Machine-learning estimates, not calculations

I4/mmm Pt2Si(101) on Pm-3m YZn(100)
functional: ML-estimated r2SCAN+rVV10
separation work: 3.84 J/m2

hexagonal ZnS (0001)B/rhombohedral Sb$_{2}$Te$_{2}$Se (0001)
functional: ML-estimated r2SCAN+rVV10
separation work: 0.25 J/m2

rhombohedral NaHoS$_{2}$ (0001)/cubic Ca$_{3}$BiN (110)
functional: ML-estimated r2SCAN+rVV10
separation work: 1.3 J/m2

hexagonal NbB$_{2}$ (0001)/monoclinic CuNbO$_{3}$ (021)
functional: ML-estimated r2SCAN+rVV10
remark: this method failed a lab check: work of separation
separation work: 3 J/m2

CuPd(110) on SrMoO4(112) (scheelite structure)
functional: ML-estimated r2SCAN+rVV10
remark: this method failed a lab check: a work of adhesion's change between two substrates
ideal work of separation (W$_{sep}$): 0.8 J/m2

cubic LiZn (100)/L10 MnPt (001)
functional: ML-estimated r2SCAN+rVV10
separation work: 2.73 J/m2

cubic YPt$_{3}$ (110)/hexagonal Hf$_{5}$Ge$_{3}$ (10$\bar{1}$1)
functional: ML-estimated r2SCAN+rVV10
separation work: 4.85 J/m2

cubic YMg (100)/orthorhombic IrSi (011)
functional: ML-estimated r2SCAN+rVV10
separation work: 3.49 J/m2

rock-salt InTe (100)/hexagonal LiO (10$\bar{1}$2)
functional: ML-estimated r2SCAN+rVV10
remark: this method failed a lab check: work of separation
separation work: 0.89 J/m2

cubic Ba$_{3}$SnO (110)/antiperovskite Sr$_{3}$BiN (110)
functional: ML-estimated r2SCAN+rVV10
remark: this method failed a lab check: work of separation
separation work: 1.44 J/m2

L12 ScRh$_{3}$ (100)/orthorhombic AlInN$_{2}$ (110) [wurtzite (10-10)]
functional: ML-estimated r2SCAN+rVV10
remark: this method failed a lab check: work of separation
separation work: 2.83 J/m2

cubic C (100)/rhombohedral TlSbTe$_{2}$ (10$\bar{1}$4)
functional: ML-estimated r2SCAN+rVV10
separation work: 1.9 J/m2

hexagonal Co (0001)/cubic LaSn$_{3}$ (110)
functional: ML-estimated r2SCAN+rVV10
separation work: 2.3 J/m2

cubic HfRu (110)/cubic SiGe (110)
functional: ML-estimated r2SCAN+rVV10
remark: this method failed a lab check: work of separation
separation work: 3.6 J/m2

tetragonal LuPO$_{4}$ (100)/hexagonal WSe$_{2}$ (0001)
functional: ML-estimated r2SCAN+rVV10
separation work: 0.32 J/m2

antifluorite Ir$_{2}$P (111)/trigonal Ti$_{2}$O (01$\bar{1}$1)
functional: ML-estimated r2SCAN+rVV10
separation work: 3.9 J/m2